Machine-learning estimates, not calculations

fcc Al(100) on top of rhombohedral GaF3(11-20)
functional: surrogate r2SCAN+rVV10
remark: this method failed a lab check: work of separation
ideal work of separation: 1.5 J m⁻²

Pm-3n Nb3Sn(100) on P-43m Cu3VS4(100)
functional: surrogate r2SCAN+rVV10
remark: this method failed a lab check: work of separation
ideal work of separation: 2.2 J m⁻²

orthorhombic ScSi(111) on top of orthorhombic Hf3AlN(001)
functional: surrogate r2SCAN+rVV10
ideal work of separation: 2.4 J m⁻²

tetragonal ZrSiS(001) on top of orthorhombic BaPbO3(001)
functional: surrogate r2SCAN+rVV10
remark: this method failed a lab check: work of separation
ideal work of separation: 1.5 J m⁻²

cubic NiMnSb(111) on top of hexagonal GaS(0001)
functional: surrogate r2SCAN+rVV10
remark: this method failed a lab check: work of separation
ideal work of separation: 0.8 J m⁻²

tetragonal V3B2(100) on top of tetragonal Pb2ZrTiO6(110) [perovskite (100)]
functional: surrogate r2SCAN+rVV10
remark: this method failed a lab check: work of separation
ideal work of separation: 3.1 J m⁻²

Fm-3m Pt(110) on P4/nmm TaMoN(001)
functional: surrogate r2SCAN+rVV10
ideal work of separation: 2.8 J m⁻²

rhombohedral RbLaSe2(0001) on top of rock-salt NaI(100)
functional: surrogate r2SCAN+rVV10
ideal work of separation: 0.1 J m⁻²

tetragonal TaO2(100) on top of rhombohedral Bi4Se3(0001)
functional: surrogate r2SCAN+rVV10
ideal work of separation: 0.3 J m⁻²

hexagonal Nb4AlC3(0001) on top of cubic HfW2(110)
functional: surrogate r2SCAN+rVV10
ideal work of separation: 4.7 J m⁻²

hexagonal Hf(10-10) on top of tetragonal Zr2Ni(101)
functional: surrogate r2SCAN+rVV10
ideal work of separation: 3.5 J m⁻²

P4/mmm FePt(100) on P21/c Pd7Se2(10-1)
functional: surrogate r2SCAN+rVV10
ideal work of separation: 3.4 J m⁻²

tetragonal MnIr(112) on top of orthorhombic V2B3(010)
functional: surrogate r2SCAN+rVV10
ideal work of separation: 4.8 J m⁻²

orthorhombic RuB2(110) on top of tetragonal Zn3P2(100)
functional: surrogate r2SCAN+rVV10
remark: this method failed a lab check: work of separation
ideal work of separation: 2.3 J m⁻²

I4/mcm Mo5Si3(100) on P2/c ScNbO4(010)
functional: surrogate r2SCAN+rVV10
remark: this method failed a lab check: work of separation
ideal work of separation: 1.3 J m⁻²

cubic CaTe(100) on top of anti-Ruddlesden–Popper Ca4Bi2O(001)
functional: surrogate r2SCAN+rVV10
ideal work of separation: 0.9 J m⁻²